Approximate values from a learned model

- Zn₀.₅Cd₀.₅Se/In₀.₄₃₇₅Al₀.₃₁₂₅Ga₀.₂₅As heterojunction, (110) orientation, at the in-plane lattice constant of In₀.₉₆₂Ga₀.₀₃₈P: ML-HSE06 + SOC (remark: this method failed a lab check) electron barrier from the first layer into the second 0.14 eV
- CdTe/Hg0.5Zn0.0625Cd0.4375Te on CdTe(110): ML-HSE06 + SOC (remark: this method failed a lab check) electron barrier from the first layer into the second -0.60 eV
- Al₀.₃₁₂₅Ga₀.₆₈₇₅N/In₀.₀₆₂₅Al₀.₉₃₇₅N heterojunction, (0001) orientation, at the in-plane lattice constant of Al₀.₁₈₇₅Ga₀.₈₁₂₅N: ML-HSE06 + SOC (remark: this method failed a lab check) electron barrier from the first layer into the second 0.62 eV
- Si0.96875Sn0.03125/Si0.5Ge0.5 on Si0.75Ge0.25(001): ML-HSE06 + SOC (remark: this method failed a lab check) electron barrier from the first layer into the second 0.27 eV
- In₀.₇₅Al₀.₂₅As₀.₃₁₂₅P₀.₁₂₅Sb₀.₅₆₂₅/Zn₀.₃₁₂₅Mg₀.₆₈₇₅Te heterojunction, (001) orientation, at the in-plane lattice constant of CdTe: ML-HSE06 + SOC (remark: this method failed a lab check) electron barrier from the first layer into the second 1.19 eV
- Al₀.₀₆₂₅Ga₀.₉₃₇₅As₀.₅₆₂₅Sb₀.₄₃₇₅/GaAs₀.₈₇₅Sb₀.₁₂₅ heterojunction, (001) orientation, at the in-plane lattice constant of GaAs: ML-HSE06 + SOC (remark: this method failed a lab check) electron barrier from the first layer into the second -0.24 eV
- In0.1875Al0.8125As0.25Sb0.75/GaSb on GaSb(001): ML-HSE06 + SOC (remark: this method failed a lab check) electron barrier from the first layer into the second -0.40 eV
- InAs0.25P0.75/In0.125Al0.125Ga0.75Sb on GaSb(001): ML-HSE06 + SOC (remark: this method failed a lab check) electron barrier from the first layer into the second 0.61 eV
- Si₀.₇₁₈₇₅Ge₀.₂₈₁₂₅/Si₀.₁₅₆₂₅Ge₀.₈₄₃₇₅ heterojunction, (001) orientation, at the in-plane lattice constant of Si: ML-HSE06 + SOC (remark: this method failed a lab check) electron barrier from the first layer into the second 0.23 eV
- In₀.₄₃₇₅Al₀.₀₆₂₅Ga₀.₅P/Al₀.₆₈₇₅Ga₀.₃₁₂₅As heterojunction, (001) orientation, at the in-plane lattice constant of GaAs: ML-HSE06 + SOC (remark: this method failed a lab check) electron barrier from the first layer into the second 0.03 eV
- In0.9375Ga0.0625As0.9375Sb0.0625/InP0.875Sb0.125 on InP(001): ML-HSE06 + SOC (remark: this method failed a lab check) electron barrier from the first layer into the second 0.39 eV
- In₀.₈₇₅Al₀.₁₂₅P/Al₀.₀₆₂₅Ga₀.₉₃₇₅Sb heterojunction, (001) orientation, at the in-plane lattice constant of InAs: ML-HSE06 + SOC (remark: this method failed a lab check) electron barrier from the first layer into the second 0.38 eV